ML-r²SCAN+rVV10 with HSE06 band edges predicts that N at the S position in As1 Cd1 In1 S1 [R3m] (growth conditions most conducive to defect formation) (remark: further charges may be stable) has a formation energy in the -1 charge state with the Fermi level at the valence band maximum of 2.70 eV. ML-r²SCAN+rVV10 with HSE06 band edges gives F at the Se position in Ar1 Se2 [C2/c] (growth conditions most conducive to defect formation) (remark: further charges may be stable) a formation energy in the -1 charge state with the Fermi level at the valence band maximum of 1.94 eV. ML-r²SCAN with HSE06 band edges gives Mg at the In position in Ag1 In5 S8 [F-43m] (growth conditions most conducive to defect formation) (remark: further charges may be stable) a formation energy in the -1 charge state with the Fermi level at the valence band maximum of 1.34 eV. ML-r²SCAN+rVV10 with HSE06 band edges gives Sc at the Sb position in Au1 Na2 Sb1 [Cmcm] (growth conditions most conducive to defect formation) (remark: further charges may be stable) a formation energy in the -1 charge state with the Fermi level at the valence band maximum of 2.79 eV. ML-r²SCAN with HSE06 band edges predicts that Cr on Ga's site in BiGaIr2S6 [P21/m] (in the growth that favours it most) (remark: further charges may be stable) has a formation energy in the -1 charge state with the Fermi level at the valence band maximum of 2.27 eV. ML-r²SCAN+rVV10 with HSE06 band edges gives interstitial H in In3AsSe6 [P-1] (in the growth that favours it most) (remark: further charges may be stable) a formation energy in the -1 charge state with the Fermi level at the valence band maximum of 2.54 eV. ML-r²SCAN with HSE06 band edges gives Li at the Cd position in cadmium carbonate (CdCO3) [R-3c] (growth conditions most conducive to defect formation) (remark: further charges may be stable) a formation energy in the -1 charge state with the Fermi level at the valence band maximum of 2.47 eV. ML-r²SCAN with HSE06 band edges predicts that N on Te's site in FeTe2 [Pnnm] (in the growth that favours it most) (remark: further charges may be stable) has a formation energy in the -1 charge state with the Fermi level at the valence band maximum of 5.14 eV.